Surrogate-model predictions

Q: What does surrogate r²SCAN+rVV10 give for a Cu (110) (Fm-3m)/Sb (01-15) (R-3m) stack?
A: The interfacial work of separation is 1.71 J/m2.

Q: What does surrogate r²SCAN+rVV10 give for a CoSi (111) (P2_13)/MnBi (10-10) (P6_3/mmc) stack?
A: The interfacial work of separation is 2.16 J/m2.

Q: What does surrogate r²SCAN+rVV10 give for a Cd (10-10) (P6_3/mmc)/VB (111) (Cmcm) stack?
A: The interfacial work of separation is 2.11 J/m2.

Q: What does surrogate r²SCAN+rVV10 give for a Ti2C (100) (Fd-3m)/TiH2 (101) (I4/mmm) stack?
A: The interfacial work of separation is 2.62 J/m2.

Q: What does surrogate r²SCAN+rVV10 give for I4/mmm ZrH2(101) on P6/mmm YB2(10-11)?
A: The interfacial work of separation is 2.32 J/m2.

Q: What does surrogate r²SCAN+rVV10 give for P63/mmc NbSe2(0001) on P6322 BaAl2O4(0001) (remark: this method failed a lab check: work of separation)?
A: The interfacial work of separation is 0.47 J/m2.

Task: estimate the surrogate r²SCAN+rVV10 result for a LaSb (100) (Fm-3m)/Li (110) (Im-3m) stack.
Answer: interfacial work of separation 1.06 J/m2

Task: estimate the surrogate r²SCAN+rVV10 result for Fm-3m Pb(100) on Fm-3m Cs2ZrCl6(100) (remark: this method failed a lab check: work of separation).
Answer: interfacial work of separation 0.18 J/m2